Estimates, from a fitted model

# ML-estimated Debye temperature [K]; ML-estimated rigidity [GPa]; ML-estimated hardness [HV]
Sr$_{4}$OsB$_{3}$O$_{12}$: 379 33.8 637
rubidium gallium arsenide (Rb$_{3}$GaAs$_{2}$): 153 8.2 140
barium copper germanide (Ba$_{8}$Cu$_{0.58}$Ge$_{45.42}$): 269 28.1 296
ytterbium cadmium arsenide (YbCd$_{2}$As$_{2}$): 223 30.9 298
HoPPd$_{3}$: 234 46.9 464
PdSbPt (P213): 201 32.3 381
Cd2Sn: 176 16.3 115
W$_{3}$Pd intermetallic: 318 110 807
Rh$_{6}$Ti$_{6}$Mo intermetallic (Fd$\bar{3}$m): 364 72 630
Re2Ge3Mo3: 362 107 865
calcium copper antimonide (CaCu$_{2}$Sb$_{2}$): 234 20.5 271
I2O7: 275 23.7 304
LuTlRh$_{4}$ intermetallic: 241 58 432
strontium zinc arsenide (Sr$_{2}$ZnAs$_{2}$): 272 29.1 357
TbBi$_{2}$ intermetallic: 156 23.4 156
CdCeNi intermetallic (P$\bar{6}$2m): 209 25.8 370